a-HfO2 on top of GaP / ML-r2SCAN with hybrid band edges (remark: a learned potential made the glass; this method failed a lab check) / electron barrier height 1.52 eV
La3Au4Si4 (#71) / ML-r²SCAN / formation enthalpy -0.82 eV atom⁻¹
Sr2Ge (#225), V_Sr migration, ion charge: 2, path: the easiest / ML-HSE06 on a learned potential's paths / barrier height for migration 0.49 eV
SrMo3S4 (#2), at 300 K / ML-r2SCAN+rVV10 / isotope-pure lattice thermal conductivity (LTC) 2.22 W/(m K)
BaSr8As6 (#148), (11-26) surface / ML-r²SCAN / surface energy 0.62 J/m²
Mg4Ge3O10 (#139), (111) surface, from the bulk band edges / ML-HSE06 / IP 7.60 eV
amorphous Sn0.69Mg0.19Si0.12O1.81 / ML-r2SCAN with HSE06's shift (remark: a learned potential made the glass; this method failed a lab check) / predicted optical band gap (Tauc) 2.76 eV
Pt3Sn on Si(001), with segregated Pd / ML-r2SCAN with HSE06 band edges (remark: this method failed a lab check) / n-SBH 0.69 eV
Ru3Hf on amorphous SiO2 / ML-r²SCAN (remark: a learned potential made the glass) / unrelaxed interfacial separation energy per unit area 1.58 J/m²
Ta5C4 (#139) / ML-r²SCAN / shear modulus G 178 GPa
Li4BiPdO6 (#5) / ML-HSE06 / predicted VBM–CBM gap 1.96 eV
InAlO (#1) / ML-r2SCAN+U / predicted VBM–CBM gap 0.00 eV
PtGe2 (010) [Pnnm]/CaH2 (001) [Pnma] contact, coincidence cell 3 / ML-r2SCAN+rVV10 with HSE06 band edges (remark: this method failed a lab check) / n-SBH 1.36 eV
ScAl15Fe12Pt9 (#38), neutral platinum-site vacancy, Pt-rich / ML-r²SCAN / ΔEf 1.55 eV
YIr2 contact on InAlAs2 (001) / ML-r2SCAN with HSE06 band edges (remark: this method failed a lab check) / n-SBH 0.30 eV
P-421m BaSe3(001) on Fm-3m Cs2TeCl6(110) / ML-r2SCAN+rVV10 (remark: this method failed a lab check) / interface separation energy 0.24 J/m²
interface of BaSnxTi1−xO3 (x = 0.25) with KxNa1−xTaO3 (x = 0.5) grown on LaLuO3(001) / an ML model of a dielectric-dependent hybrid + SOC (remark: this method failed a lab check) / band offset VBM(first layer) − VBM(second layer) 0.03 eV
interface of β-Ga2O3 with β-AlGaO3 grown on β-Al2O3(010) / an ML model of a dielectric-dependent hybrid + SOC (remark: this method failed a lab check) / band offset VBM(first layer) − VBM(second layer) 0.03 eV
MgAl2Si2O8 (#64), neutral oxygen-site vacancy, O-rich / ML-r²SCAN / ΔEf 6.27 eV
RuFe6Si (#200), (312) surface / ML-r²SCAN / work function 4.20 eV
ZnBeS2 (Pmc21), P on S's site / an ML model of the study of a defect (r2SCAN+rVV10, against HSE06's band edges, with one trapped carrier's self-interaction removed) (remark: further charges may be stable) / ΔHf of the defect at EF = E_VBM + Eg/2 in its most favorable growth limit 0.47 eV
PtNb2 (#225) / ML-r²SCAN / bulk resistivity at room temperature 47 uOhm cm
KAuSe (#63), nitrogen on the selenium site / ML-HSE06 (remark: further charges may be stable) / (-1/0) charge transition level above the VBM 1.73 eV
Sn2CaI6 (#14) / ML-r2SCAN+rVV10 / K0 13.7 GPa
amorphous Ga0.09As0.41Se0.5 / an ML model of a learned potential / density 4.42 g/cm^3
Cu5InSe (P4/mmm), neutral In vacancy, In-rich / ML-r²SCAN / ΔEf 0.92 eV
K8As2Te (#130) / ML-r2SCAN+rVV10 / effective mass of a hole (m*h) 5.7 m0
amorphous Ti54Ta37Pb9 oxide / ML-r²SCAN (remark: a learned potential made the glass) / dielectric constant κ (static) 25.5
amorphous Si77La16Ti7 oxynitride with 5% N / ML-r²SCAN (remark: a learned potential made the glass) / ΔEf -2.94 eV atom⁻¹
B18H22N4O4 (#2) / ML-r2SCAN+rVV10 / CBM effective mass 5.9 m0
Ti4Bi2P (#140) / ML-r²SCAN / bulk resistivity at room temperature 115 uOhm cm
Fe4As7PO24 (P-1) / ML-r2SCANh / clamped-ion dielectric permittivity ε(∞) 3.51